ML estimates (not simulated directly)

| Crystal | Space group | Case | Functional | Remark | Result |
|---|---|---|---|---|---|
| NaZn2InTe4 | I-4 | - | ML-GW (G₀W₀@r²SCAN) | - | estimated E_gap 2.10 eV |
| AgTaO₃(0001) surface | R3̄ | - | ML-r²SCAN | - | ionization potential (IP) 5.47 eV |
| Ti₃Sn₇O₂₀ | Cmmm | H at an interstitial site (Hᵢ) | ML-DD-RSH-CAM | further charges may be stable | (+1/0) donor level above the valence band 3.75 eV |
| Mg₄SnS₆ | Cc | - | ML-HSE06, on the structure from r²SCAN+rVV10 | - | optical dielectric constant ε∞ calculated with HSE06 4.21 |
| BaHf(PO4)2 | C2/m | K on Ba's site | ML-DD-RSH-CAM | further charges may be stable | acceptor ionization energy (0/−1) 2.44 eV |
| MgSO3 | Pnma | interstitial O | ML-HSE | further charges may be stable | acceptor ionization energy (0/−1) 3.15 eV |
| melt-quenched amorphous Te₆₃Sb₂₆Ga₁₁ | - | - | an ML model of a learned potential | - | mass density 5.80 g/cm3 |
| Ho₆Si₇Ir₂O₂₈(32̄1̄2) surface | R3̄ | from the bulk band edges | ML-r²SCAN | 4f levels left out | ionization potential (IP) 6.05 eV |
| RuAl(110) bonded to YOF(0001) | - | - | ML-r²SCAN+rVV10 | this method failed a lab check | separation work 0.48 J/m2 |
| melt-quenched amorphous C₄N₁₉Si₇₇ (2.488 g/cm3) | - | - | ML-r²SCAN+rVV10 | a learned potential made the glass | formation energy per atom -0.09 eV/atom |
| Yb₂Zr₂O₇ | Fd3̄m | interstitial Yb diffusion, ion charge: 2, path: the easiest | ML-r²SCAN on a learned potential's paths | - | diffusion energy barrier 1.69 eV |
| NiHfN₂(101̄2) surface | P3m1 | - | ML-r²SCAN+rVV10 | - | surface energy per unit area 1.82 J/m2 |
| melt-quenched amorphous In₂O₃-MgO (molar ratio 80.2:19.8) | - | - | ML-r²SCAN+rVV10 | a learned potential made the glass | mass density 6.60 g/cm3 |
| GeW₂O₈ | P2/c | - | ML-r²SCAN | - | ε∞ (r2SCAN) 4.77 |
| Sm₃CuSnS₇ | P6₃ | - | ML-HSE | 4f levels left out | estimated E_gap 2.64 eV |
| melt-quenched amorphous Te₅₅Ti₂₂As₁₅S₈ | - | - | ML-r²SCAN with HSE06's shift | a learned potential made the glass; this method failed a lab check | estimated Tauc-plot optical bandgap 0.95 eV |
| Sc₂C(101̄0) on GeSe(100) | - | - | ML-r²SCAN+rVV10 with HSE06 band edges | this method failed a lab check | n-type Schottky barrier height 0.28 eV |
| melt-quenched amorphous Te₄₄Sb₂₉Se₂₇ | - | - | ML-r²SCAN+rVV10 | a learned potential made the glass | Young's modulus 20.0 GPa |
| CaLaCrTiO₆(010) surface | P2₁ | - | ML-r²SCAN+U | - | surface energy per unit area 1.44 J/m2 |
| LaPd₅Ge₂ | Immm | - | ML-r²SCAN | - | estimated E_gap 0.00 eV |
| 1T-TaSe₂/monolayer PtS₂ contact | - | - | ML-r²SCAN+rVV10 with HSE06 band edges | this method failed a lab check | n-type Schottky barrier height 0.77 eV |
| Ti4MoCo5 | P4/mmm | - | ML-r²SCAN | - | Drude plasma frequency 3.70 eV |
| TaC(100)/monolayer WSSe (S side down) contact | - | - | ML-r²SCAN+rVV10 with HSE06 band edges | this method failed a lab check | n-type Schottky barrier height 0.19 eV |
| Li6Ba6Hf4IrTa7O36 | P-3m1 | - | ML-HSE | - | estimated E_gap 3.35 eV |
| tantalum in nickel at 750 K | - | - | ML-r²SCAN | - | ΔG_seg (bulk → GB) -0.51 eV |
| Cu₂ZnGeS₄ | I4̄2m | N-on-S substitution (N_S) | ML-r²SCAN with HSE06 band edges | further charges may be stable | acceptor ionization energy (0/−1) 0.54 eV |
| amorphous In62Sn29Ge9 oxide | - | - | ML-r²SCAN+rVV10 | a learned potential made the glass | Young's modulus 110 GPa |
| melt-quenched amorphous Si₀.₈₂Mg₀.₁₈O₁.₂₁N₀.₄ | - | - | ML-r²SCAN with HSE06's shift | a learned potential made the glass; this method failed a lab check | estimated Tauc-plot optical bandgap 5.63 eV |
| amorphous Si37Ti32Ta17Y14 oxide | - | - | ML-HSE | a learned potential made the glass | estimated bandgap with tail states 4.51 eV |
| GaVO4 | P-1 | V vacancy | ML-HSE | further charges may be stable | acceptor ionization energy (0/−1) 2.77 eV |
| Fe4NiIr | P21/m | neutral Ni vacancy, Ni-rich | ML-r²SCAN | - | E_f 1.75 eV |
| AgMg(110) bonded to AlF₃(011̄2) | - | - | ML-r²SCAN+rVV10 | this method failed a lab check | separation work 0.69 J/m2 |